Estimates for ideal, clean interfaces

ML-predicted r2SCAN+rVV10 run on monoclinic CuAl(001) on tetragonal Cu2CdGeSe4(001) (remark: this method failed a lab check: work of separation) finished: separation work = 1.22 J m-2
ML-predicted r2SCAN+rVV10 run on monoclinic TaSb2(10-1) on hexagonal SrPd5(0001) finished: separation work = 2.75 J m-2
ML-predicted r2SCAN+rVV10 run on L21 Co2MnGe(111) on monoclinic NbAs2(20-1) finished: separation work = 3.21 J m-2
ML-predicted r2SCAN+rVV10 run on P21/c Co2Al9(001) on Fd-3m SrPd2(100) finished: separation work = 3.43 J m-2
ML-predicted r2SCAN+rVV10 run on orthorhombic Mo2C(010) on tetragonal TiGa3(101) finished: separation work = 4.11 J m-2
ML-predicted r2SCAN+rVV10 run on trigonal V6C5(0001) on trigonal Ge2Sb2Te5(0001) (remark: this method failed a lab check: work of separation) finished: separation work = 1.34 J m-2
ML-predicted r2SCAN+rVV10 run on α-MoGe2(101) on B1 KI(100) (remark: this method failed a lab check: work of separation) finished: separation work = 0.56 J m-2
ML-predicted r2SCAN+rVV10 run on I4/mmm Sr3Ti2O7(001) on I41/a BaMoO4(001) finished: separation work = 0.86 J m-2
ML-predicted r2SCAN+rVV10 run on α-W(110) on antiperovskite Ti3InN(110) finished: separation work = 4.43 J m-2
ML-predicted r2SCAN+rVV10 run on P42/mnm SnO2(100) on Fm-3m Tl2PtCl6(100) finished: separation work = 0.28 J m-2
ML-predicted r2SCAN+rVV10 run on tetragonal FePt(101) on hexagonal ScB2(11-20) finished: separation work = 3.67 J m-2
ML-predicted r2SCAN+rVV10 run on Pm-3m NbO(100) on P-3m1 CaZn2P2(0001) (remark: this method failed a lab check: work of separation) finished: separation work = 1.54 J m-2
ML-predicted r2SCAN+rVV10 run on Pm-3m TaIr3(111) on Pm-3m ScPd3(100) finished: separation work = 4.26 J m-2
ML-predicted r2SCAN+rVV10 run on monoclinic Ta6S(001) on tetragonal Nb5Si3(101) finished: separation work = 4.76 J m-2
ML-predicted r2SCAN+rVV10 run on Sr(111) on a TiSi-ended Ti5Si3(10−11) substrate (remark: this method has passed no lab check, and failed one on pairs that react) finished: ideal work of separation (W_sep) = 1.76 J m-2
ML-predicted r2SCAN+rVV10 run on hexagonal Hf(10-11) on rhombohedral SrSn2As2(0001) finished: separation work = 1.71 J m-2
ML-predicted r2SCAN+rVV10 run on HfO2(001) (Pbca) on monoclinic LuNbO4(110) finished: separation work = 1.44 J m-2
ML-predicted r2SCAN+rVV10 run on hexagonal Nb2GaC(0001) on hexagonal Zr5Si3(10-10) finished: separation work = 4.42 J m-2
ML-predicted r2SCAN+rVV10 run on tetragonal Zr2Ni(101) on hexagonal Tb(10-11) finished: separation work = 2.7 J m-2
ML-predicted r2SCAN+rVV10 run on trigonal PtSe2(0001) on cubic TiIr3(110) finished: separation work = 2.03 J m-2
ML-predicted r2SCAN+rVV10 run on α-MoB(001) on cubic Mo3Ga(100) finished: separation work = 4.67 J m-2
ML-predicted r2SCAN+rVV10 run on R-3m As(0001) on Pm-3m BaMoO3(110) finished: separation work = 0.58 J m-2
ML-predicted r2SCAN+rVV10 run on orthorhombic BaH2(100) on orthorhombic PdP2O6(210) finished: separation work = 2.58 J m-2
ML-predicted r2SCAN+rVV10 run on hexagonal Pd2Ge(11-21) on monoclinic Ta6S(001) finished: separation work = 4.34 J m-2